Surrogate-model predictions

Task: estimate the ML-estimated r2SCAN+rVV10 result for ScGe (001) [Cmcm] grown on Os (0001) [P6_3/mmc].
Answer: work of separation 3.4 J/m2